Estimates from a network trained on simulations for real and hypothetical materials (not simulated directly):

We ran ML-DFT (r2SCAN) on VMoRuBe$_{3}$ in P2$_{1}$ and found that its predicted electronic band gap is 0.00 eV.
When the H–C antisite pair in C$_{26}$H$_{34}$O$_{8}$ in P1 (charge: 0) is calculated with ML-r²SCAN+rVV10, the energy required to interchange two atoms on nearby lattice sites is 0.44 eV.
We ran ML-DFT (PBEsol) on a CrTi(210) slab in Pm$\bar{3}$m and found that its surface energy σ is 2.49 J/m2.
We ran ML-hybrid DFT (HSE06) on the (10-17) surface of TlI3 in R-3 (from the bulk band edges) and found that its ionization potential is 6.58 eV.
When an AgTi$_{3}$(211) slab in Pm$\bar{3}$m is calculated with ML-DFT (r2SCAN), the work function φ is 3.79 eV.
When LaGa2 on diamond(110) is calculated with ML-r²SCAN with HSE06 band edges (remark: this method failed a lab check), the barrier height Φ$_{Bn}$ is 4.08 eV.
When MgVF5 in C2/c is calculated with ML-hybrid DFT (HSE06), the ion-clamped dielectric constant is 2.15.
We ran ML-DFT (r2SCAN) on the (101) surface plane of RuAl (ruthenium aluminide) in P4/mmm and found that its work function φ is 4.81 eV.
When a Hf$_{4}$AuCu(131) slab in Cmmm is calculated with ML-RPBE, the E$_{ads}$(H) from RPBE is -0.90 eV.
When BaLi$_{2}$SiF$_{8}$ in P2/m is calculated with ML-DFT (r2SCAN), the predicted electronic band gap is 7.70 eV.
We ran ML-r²SCAN+rVV10 on P21/c MoO2(10-1) on Fm-3m Mg2Si(111) (remark: this method failed a lab check) and found that its work of separation W$_{sep}$ is 1.23 J/m2.
We ran ML-DFT (r2SCAN) on a Zn$_{3}$Al$_{2}$(01$\bar{1}$2) slab in R$\bar{3}$m and found that its work function φ is 4.19 eV.
We ran ML-DFT (r2SCAN) on TiIrZn in Pnma and found that its predicted electronic band gap is 0.00 eV.
When Er on Hf's site in Ti7Hf3O20 in Cmmm is calculated with an ML model of the study of a defect (r²SCAN, against HSE06's band edges) (remark: further charges may be stable), the ΔE$_{f}$ of the defect at midgap under optimal growth conditions for its formation is 0.70 eV.
We ran ML-r²SCAN+rVV10 on amorphous Sr$_{0.75}$P$_{0.25}$O$_{1.38}$ (remark: a learned potential made the glass) and found that its mass density is 4.24 g/cm3.
When Nd2Mo3O12 in P21 is calculated with ML-DFT (r2SCAN), the ε$_{s}$ is 9.5.
When migration of the Ba vacancy in LaBa$_{9}$Rh$_{3}$ in C2/m (path: the easiest) is calculated with ML-r²SCAN on a learned potential's paths, the E$_{m}$ is 0.55 eV.
We ran ML-r²SCAN+rVV10 with HSE06 band edges on the BAs(110) [F$\bar{4}$3m]/Si$_{3}$Ge(112) [P$\bar{4}$m2] [diamond structure (110)] heterojunction and found that its barrier height for holes going from BAs to Si$_{3}$Ge is 0.02 eV.
When CrSe2O6 in P-1 (at 300 K) is calculated with ML-r²SCAN+U, the lattice thermal conductivity without isotope scattering is 5.0 W m⁻¹ K⁻¹.
We ran ML-DFT (r2SCAN) on BaMgBi4Se8 in P-1 (remark: without LO-TO splitting) and found that its ω$_{max}$(Γ) is 230 cm^-1.
We ran ML-r²SCAN with HSE06 band edges on BaGe on GaAs(110) (remark: this method failed a lab check) and found that its barrier height Φ$_{Bn}$ is 0.59 eV.
When Eu$_{3}$Cu$_{2}$Pd$_{2}$Sb$_{4}$ in P$\bar{3}$m1 is calculated with ML-DFT (r2SCAN), the G is 29.1 GPa.
When TlAcTe$_{2}$ in P3m1 is calculated with ML-r²SCAN+rVV10, the G is 12.7 GPa.
When the LiC(011) [Immm]/LiI(100) [Fm$\bar{3}$m] heterojunction is calculated with ML-r²SCAN+rVV10 with HSE06 band edges, the barrier height for holes going from LiC to LiI is -0.96 eV.
We ran ML-r²SCAN with HSE06 band edges on a Si-on-B substitution ($\mathrm{Si_{B}}$) in CsBS$_{2}$ in R$\bar{3}$c (in the growth limit that most favours this defect) (remark: further charges may be stable) and found that its ΔH$_{f}$ (E$_{F}$ = E$_{VBM}$ + E$_{g}$/2) is 1.76 eV.
When Pna21 BiInO3(010) on Pnnm InS(010) is calculated with ML-r²SCAN+rVV10 (remark: this method failed a lab check), the work of separation W$_{sep}$ is 1.44 J/m2.
We ran ML-DFT (r2SCAN) on amorphous SiO2/HfO2 with an oxide layer of 50% Gd and 50% Sm (remark: a learned potential made the glass; this method failed a lab check; the HfO2 is largely crystalline) and found that its V$_{th}$ shift is -0.475 V.
We ran ML-r²SCAN+rVV10 with HSE06 band edges on the K$_{3}$P(10$\bar{1}$0) [P6$_{3}$/mmc]/Si(111) [Fd$\bar{3}$m] heterojunction, coincidence cell 2 and found that its barrier height for holes going from K$_{3}$P to Si is 0.03 eV.
When amorphous Te$_{0.84}$In$_{0.09}$Ga$_{0.07}$ is calculated with ML-r²SCAN+rVV10 (remark: a learned potential made the glass), the E$_{form}$ is -0.05 eV/atom.
We ran ML-DFT (r2SCAN) on NpAu$_{2}$Si$_{2}$ in P3 and found that its K$_{0}$ is 113 GPa.
When YC2 on Si(001) is calculated with ML-r²SCAN with HSE06 band edges (remark: this method failed a lab check), the barrier height Φ$_{Bn}$ is 0.29 eV.
We ran ML-hybrid DFT (HSE06) on an Ag vacancy defect ($\mathrm{Vac_{Ag}}$) in TmAgS$_{2}$ in P2$_{1}$2$_{1}$2$_{1}$ (remark: further charges may be stable; 4f levels left out) and found that its (0/-) charge transition level above the VBM is 0.05 eV.